Values estimated by a neural network for possibly hypothetical materials.

crystal	space group	theory	result
orthorhombic TiGeVO6	Pna2_1	ML-r²SCAN+U	effective mass (holes) 9 m0
orthorhombic MgPrCsS3	Cmcm	ML-r²SCAN+rVV10, without spin-orbit coupling, averaged at 300 K, over all directions	average hole effective mass 1.7 m0
monoclinic Mg3Ca2F10	C2/m	ML-r2SCAN	effective mass (holes) 12 m0
As2SbSe4I7	P21212	ML-r²SCAN+rVV10	effective mass (holes) 2.6 m0
orthorhombic CrMnTeO6	P2_12_12	ML-r²SCAN+U	effective mass (holes) 5 m0
triclinic Y3Te2Rh3S	P1	ML-HSE06 with spin-orbit coupling where it matters, averaged at 300 K, over all directions	average hole effective mass (HSE06) 0.4 m0
trigonal PdGeWO6	P-31c	ML-r2SCAN	effective mass (holes) 4 m0
C6H5K2NaO7	P-1	ML-r²SCAN+rVV10	effective mass (holes) 12 m0
C13H13P5O	P-1	ML-r²SCAN+rVV10	effective mass (holes) 8 m0
rhombohedral CuCoFe3O5	R-3	ML-r²SCAN+U	effective mass (holes) 8 m0
C12H6Cl4	C2/c	ML-r²SCAN+rVV10	effective mass (holes) 5 m0
triclinic RhCuNaF6	P-1	ML-r2SCAN	effective mass (holes) 13 m0
rhombohedral AlInTl2F6	R-3	ML-r2SCAN	effective mass (holes) 2.4 m0
triclinic Hg4FeZn6Te11	P1	ML-r²SCAN+rVV10	effective mass (holes) 1.5 m0
monoclinic MnLiP2O7	C2	ML-r²SCAN+U	effective mass (holes) 4 m0
Zn3SrO4	Cmmm	ML-r²SCAN+U	effective mass (holes) 1.3 m0
monoclinic MnFrICl2	P2_1/m	ML-r²SCAN+U+rVV10	effective mass (holes) 5 m0
triclinic C9H12N2Te3	P-1	ML-r²SCAN+rVV10	effective mass (holes) 1.9 m0
orthorhombic KRaS2O8	Ama2	ML-r2SCAN	effective mass (holes) 14 m0
LiCuAl2S4	P21	ML-HSE06 with spin-orbit coupling where it matters, averaged at 300 K, over all directions	average hole effective mass (HSE06) 2.9 m0
triclinic C15H11F2PO	P-1	ML-r²SCAN+rVV10	effective mass (holes) 10 m0
triclinic C20H14N4O4	P-1	ML-r²SCAN+rVV10	effective mass (holes) 7 m0
orthorhombic Sc2Po2GeI2Br4	Pmmn	ML-r²SCAN+rVV10	effective mass (holes) 0.4 m0
cubic CuYFr2Br6	Fm-3m	ML-r²SCAN+rVV10	effective mass (holes) 2.1 m0
monoclinic Cr2MnSr3As6O21	P2_1/c	ML-r²SCAN+U	effective mass (holes) 31 m0
Ba2Ge3IClO3F8	P3m1	ML-r²SCAN+rVV10	effective mass (holes) 2.9 m0
monoclinic NiZn3O2F6	C2/m	ML-r²SCAN+U+rVV10	effective mass (holes) 4 m0
cubic SrCsSbO3	P2_13	ML-r2SCAN	effective mass (holes) 7 m0
monoclinic Fe2LiNaCl8	C2/m	ML-r²SCAN+U+rVV10	effective mass (holes) 4 m0
triclinic Zn21K2Se22	P1	ML-r²SCAN+rVV10	effective mass (holes) 1.0 m0
monoclinic V3Si4O10F2	C2/m	ML-r²SCAN+rVV10	effective mass (holes) 20 m0
orthorhombic TiP2O7	Immm	ML-r²SCAN+rVV10	effective mass (holes) 3.0 m0